Surrogate-model predictions

With ML-estimated r²SCAN+rVV10, we obtain for Na$_2$Te(110)/rhombohedral Ga$_2$O$_3$(01$\bar{1}$2) a work of separation per unit area of 0.66 J/m2.

Calculations on Pd$_{20}$Te$_7$(01$\bar{1}$2)/ThNi$_2$(10$\bar{1}$0) with ML-estimated r²SCAN+rVV10 yield a work of separation per unit area of 3.16 J/m2.

Calculations on ZnGa$_2$O$_4$(100)/Sr$_2$In$_2$O$_5$(100) with ML-estimated r²SCAN+rVV10 yield a work of separation per unit area of 3.49 J/m2.

Calculations on TaSe$_3$(10$\bar{1}$)/SrSn$_2$As$_2$(0001) with ML-estimated r²SCAN+rVV10 yield a work of separation per unit area of 0.28 J/m2.

With ML-estimated r²SCAN+rVV10, we obtain for La(111) on TiB(101) (FeB structure) (remark: this method has passed no lab check, and failed one on pairs that react) an interface separation energy of 2.94 J/m2.

With ML-estimated r²SCAN+rVV10, we obtain for TiW(111) [bcc (111)]/FePt(001) a work of separation per unit area of 5.26 J/m2.

Calculations on Al(111)/Li$_3$Sb(100) with ML-estimated r²SCAN+rVV10 (remark: this method failed a lab check: work of separation) yield a work of separation per unit area of 0.81 J/m2.

With ML-estimated r²SCAN+rVV10, we obtain for CaCrO$_4$(101)/ZnTe(110) a work of separation per unit area of 0.29 J/m2.

Calculations on Ba$_2$ZnBi$_2$(011)/zinc-blende BN(110) with ML-estimated r²SCAN+rVV10 yield a work of separation per unit area of 0.75 J/m2.

With ML-estimated r²SCAN+rVV10, we obtain for I-42d CuInSe2(101) on P63/mmc Al5C3N(0001) a work of separation per unit area of 0.62 J/m2.

Calculations on SrTl(111)/MoP(0001) with ML-estimated r²SCAN+rVV10 yield a work of separation per unit area of 2.76 J/m2.

With ML-estimated r²SCAN+rVV10, we obtain for MnPt(101)/Zn$_2$PN$_3$(100) (remark: this method failed a lab check: work of separation) a work of separation per unit area of 1.73 J/m2.

With ML-estimated r²SCAN+rVV10, we obtain for Fm-3m Au(100) on Pnma TiB(001) a work of separation per unit area of 3.51 J/m2.

With ML-estimated r²SCAN+rVV10, we obtain for Cs(110)/Ca$_2$Al$_2$O$_5$(010) (remark: this method failed a lab check: work of separation) a work of separation per unit area of 0.57 J/m2.

With ML-estimated r²SCAN+rVV10, we obtain for LaMg$_3$(111)/Ir(111) a work of separation per unit area of 3.85 J/m2.

With ML-estimated r²SCAN+rVV10, we obtain for TiAl$_3$(001)/ScPd$_3$(100) a work of separation per unit area of 5.18 J/m2.

Calculations on TaRu(101)/BeO(10$\bar{1}$0) with ML-estimated r²SCAN+rVV10 (remark: this method failed a lab check: work of separation) yield a work of separation per unit area of 1.58 J/m2.

Calculations on ZrTe$_2$(0001)/Zr$_2$Ni(211) with ML-estimated r²SCAN+rVV10 yield a work of separation per unit area of 1.94 J/m2.

With ML-estimated r²SCAN+rVV10, we obtain for I4/mmm Ba4Sb2O(101) on Pmc21 AlGaN2(110) [wurtzite (10-10)] a work of separation per unit area of 1.41 J/m2.

Calculations on HoRh(110)/TlCl(110) with ML-estimated r²SCAN+rVV10 (remark: this method failed a lab check: work of separation) yield a work of separation per unit area of 1.17 J/m2.

With ML-estimated r²SCAN+rVV10, we obtain for RuSi(110)/LiBr(110) a work of separation per unit area of 0.44 J/m2.

Calculations on Ta(110) on C(0001) (graphite structure) with ML-estimated r²SCAN+rVV10 (remark: this method failed its lab check) yield an interface separation energy of 1.18 J/m2.

Calculations on WC(10$\bar{1}$1)/YB$_2$(10$\bar{1}$1) with ML-estimated r²SCAN+rVV10 yield a work of separation per unit area of 3.28 J/m2.

With ML-estimated r²SCAN+rVV10, we obtain for a film of V(110) on rutile-structured GeO$_2$(110) (remark: this method failed a lab check: a work of adhesion's change between two substrates) an interface separation energy of 3.12 J/m2.

With ML-estimated r²SCAN+rVV10, we obtain for SnO$_2$(110)/Ba$_2$ZnN$_2$(001) a work of separation per unit area of 1.36 J/m2.

Calculations on Pt$_2$Si$_3$(0001)/Co$_2$MnGa(100) with ML-estimated r²SCAN+rVV10 yield a work of separation per unit area of 3.9 J/m2.

With ML-estimated r²SCAN+rVV10, we obtain for a film of Pt$_3$Sn(111) on N-terminated tungsten carbide-structured TaN(10$\bar{1}$2) (remark: this method has passed no lab check, and failed one on pairs that react) an interface separation energy of 2.04 J/m2.

With ML-estimated r²SCAN+rVV10, we obtain for RbErO$_2$(10$\bar{1}$4)/CdCN$_2$(01$\bar{1}$2) a work of separation per unit area of 0.8 J/m2.

With ML-estimated r²SCAN+rVV10, we obtain for BeSe(100)/trigonal La$_2$O$_3$(01$\bar{1}$1) a work of separation per unit area of 1.36 J/m2.

Calculations on Pm(0001)/t-HfO$_2$(001) with ML-estimated r²SCAN+rVV10 (remark: this method failed a lab check: work of separation) yield a work of separation per unit area of 1.68 J/m2.

Calculations on TaP(103)/HfH$_2$(101) with ML-estimated r²SCAN+rVV10 yield a work of separation per unit area of 2.51 J/m2.

Calculations on VTc(110)/Cu$_2$CdSnTe$_4$(001) with ML-estimated r²SCAN+rVV10 (remark: this method failed a lab check: work of separation) yield a work of separation per unit area of 2.16 J/m2.